Sm<sub>2</sub>Cu(SeO<sub>4</sub>)<sub>2</sub>(TeO<sub>3</sub>)<sub>2</sub> (No. 2) by ML-r²SCAN and HSE06 => low-frequency dielectric constant 9.1